Estimates for ideal, clean interfaces

* C2/m Nb2Se(001) on Fm-3m K2PtCl6(100): estimated r2SCAN+rVV10 (remark: this method failed a lab check: work of separation) work of separation 0.5 J/m^2